Properties predicted by machine learning:

rubidium tantalate [Pbcm, no. 57] by ML-r2SCAN meta-GGA → phonon cutoff frequency 939 1/cm
ZnCoF6 [R-3, no. 148] by ML-r2SCAN meta-GGA → phonon cutoff frequency 686 1/cm
ordered BaTe0.5Se2.5 [Cm, no. 8] by ML-r2SCAN+rVV10 → phonon cutoff frequency 233 1/cm
FrAgS [Pnma] by ML-r2SCAN meta-GGA → phonon cutoff frequency 342 1/cm
Ca6MnSn2Ir6O24 [P-1, no. 2] by ML-r2SCAN+U → phonon cutoff frequency 726 1/cm
AsF3 [Pm] by ML-r2SCAN+rVV10 → phonon cutoff frequency 709 1/cm
Mn2Nb10Ni9Pt3 [P63/mcm] by ML-r2SCAN meta-GGA → phonon cutoff frequency 301 1/cm
Ag2MgSnTe4 [I-42m, no. 121] by ML-r2SCAN+rVV10 → phonon cutoff frequency 256 1/cm
PdNi2B [Pnma] by ML-r2SCAN meta-GGA → phonon cutoff frequency 618 1/cm
Ca3OF5 [I212121, no. 24] by ML-r2SCAN+U → phonon cutoff frequency 680 1/cm
Ni3N [R-3c] by ML-r2SCAN meta-GGA → phonon cutoff frequency 672 1/cm
V3Si2Se6 [P21] by ML-r2SCAN meta-GGA → phonon cutoff frequency 430 1/cm
Mg3TeO6 [R-3] by ML-r2SCAN meta-GGA → phonon cutoff frequency 791 1/cm
radium selenide [Pbcm, no. 57] by ML-r2SCAN+rVV10 → phonon cutoff frequency 156 1/cm
RbHoS2 [R-3m] by ML-r2SCAN+rVV10 → phonon cutoff frequency 301 1/cm
CaI2O4 [I41/amd] by ML-r2SCAN meta-GGA → phonon cutoff frequency 722 1/cm
ordered HfAl0.5Ga0.5Mo3O8 [C2/m, no. 12] by ML-r2SCAN+U → phonon cutoff frequency 772 1/cm
Tb(SeO3)Br [Pnma, no. 62] by ML-r2SCAN meta-GGA → phonon cutoff frequency 890 1/cm
RaRhF6 [R-3, no. 148] by ML-r2SCAN meta-GGA → phonon cutoff frequency 646 1/cm
ordered Mg0.25Hg0.25Zn0.5Te [I-42m, no. 121] by ML-r2SCAN+rVV10 → phonon cutoff frequency 280 1/cm
PtH2CP2O6 [C2/m, no. 12] by ML-r2SCAN meta-GGA → phonon cutoff frequency 3289 1/cm
yttrium oxyhydroxide [P21/m, no. 11] by ML-r2SCAN meta-GGA → phonon cutoff frequency 3768 1/cm
HfThO4 [P4/mbm] by ML-r2SCAN meta-GGA → phonon cutoff frequency 728 1/cm
TiSb2S6 [Fdd2, no. 43] by ML-r2SCAN meta-GGA → phonon cutoff frequency 384 1/cm